# Estimates from a network trained on simulations (not first-principles results)

1. Li2Pd5Ca (Immm): ML-DFT-r2SCAN (remark: probably metallic, and in good metals electrons carry most of the heat) theoretical minimum κL 0.73 W/m-K
2. La3Fe4CoGeRh3 (C222_1): ML-DFT-r2SCAN (remark: probably metallic, and in good metals electrons carry most of the heat) theoretical minimum κL 0.67 W/m-K